- Ga₈Nb₇SbO₃₂ (space group Cm, no. 8), Gaᵢ: ML-DFT-HSE06 (remark: further charges may be stable) (+/0) charge transition level above the VBM 4.12 eV
- PbS (space group Cmcm, no. 63), Mgᵢ: an ML model of the study of a defect (r2SCAN+rVV10, against HSE06's band edges) (remark: further charges may be stable) defect formation energy at mid-gap under the most favorable growth conditions 1.02 eV
- Ca₄IrIn (space group P1̄, no. 2): ML-DFT-r2SCAN shear modulus of elasticity 15.6 GPa
- Rb₃InP₂(1 1 1̄) (space group C2/c, no. 15), from the bulk band edges: ML-DFT-HSE06 E_vac − E_VBM 2.65 eV
- SrPd₂S₄ (space group P2₁/m, no. 11): ML-r2SCAN+rVV10 (remark: without LO-TO splitting) ω_max(Γ) 466 cm⁻¹
- Tb₆Zn₂WI₃Cl₁₅ (space group C2, no. 5): ML-DFT-r2SCAN bulk modulus K 14.5 GPa
- a-Tl₀.₁S₀.₉: an ML model of a learned potential density (d) 2.68 g/cm³
- LaY₃O₆ (space group P2₁/m, no. 11), interchange of one La atom and one Y atom, charge: 0: ML-DFT-r2SCAN swap energy ΔE_swap for two nearby atoms 0.35 eV
- Si0.09375Ge0.90625/Si0.59375Ge0.40625 on Si0.25Ge0.75(001): ML-HSE06 + spin-orbit coupling (remark: this method failed a lab check) valence band discontinuity ΔE_v (positive if higher in Si₀.₀₉₃₇₅Ge₀.₉₀₆₂₅) 0.36 eV
- Nb₂Ni₃S₈(0 1 0) (space group Pbam, no. 55): ML-DFT-r2SCAN surface energy 0.22 J m⁻²
- Mg6NiO7 (space group R-3): ML-DFT-HSE06 low-frequency dielectric constant 10.0
- Rb₂Se₂ (space group P6̄2m, no. 189), As_Se, at the chemical potential limit most favorable to the defect: ML-r2SCAN+rVV10 with HSE06 band edges (remark: further charges may be stable) formation energy ΔE_f with the Fermi level at the center of the bandgap 2.02 eV
- PrAgAs₂(1 0 0) (space group Pnma, no. 62): ML-RPBE RPBE ΔE_ads(*Cl) -1.42 eV
- hafnium ditelluride/1L-BiOCl junction: ML-r2SCAN+rVV10 with HSE06 band edges (remark: this method failed a lab check) electron Schottky barrier 0.19 eV
- KPrS₂ (101̄4) [R3̄m] on Sr₃BiN (110) [Pm3̄m]: ML-r2SCAN+rVV10 with HSE06 band edges (remark: 4f levels left out) valence band discontinuity ΔE_v (positive if higher in KPrS₂) -2.82 eV
- bilayer of Pd₅InI₂: ML-r2SCAN+rVV10 (remark: this method failed a lab check) energy per unit area required to separate the layers 0.408 J m⁻²
- Mg₅Pd(011̄2) (space group P3m1, no. 156): ML-RPBE RPBE ΔE_ads(*Cl) -1.97 eV
- Ga2O3 (space group P3121), (10-10) surface: ML-DFT-r2SCAN surface energy 1.31 J m⁻²
- Rb₈Co₃O₈ (space group I4̄, no. 82): ML-DFT-HSE06 predicted VBM–CBM gap 2.82 eV
- amorphous Si88Zr12 oxynitride with 15% N: ML-r2SCAN+rVV10 (remark: a learned potential made the glass) mass per unit volume 2.68 g/cm³
- AuIn₂ (111)/1L-MoTe₂ junction: ML-r2SCAN+rVV10 with HSE06 band edges (remark: this method failed a lab check) electron Schottky barrier 0.53 eV
- amorphous Mo89Ge11 oxide: ML-r2SCAN+rVV10 (remark: a learned potential made the glass) formation energy -2.19 eV/atom
- interface between Er₂Zr₂O₇ and silicon: ML-r2SCAN with hybrid band edges (remark: a learned potential made the glass; this method failed a lab check; 4f levels left out) conduction-band offset ΔE_c (Er₂Zr₂O₇ relative to Si) 1.48 eV
- YPt₂Al (space group P6₃/mmc, no. 194), neutral V_Y, in the yttrium-rich limit: ML-DFT-r2SCAN E_f 4.76 eV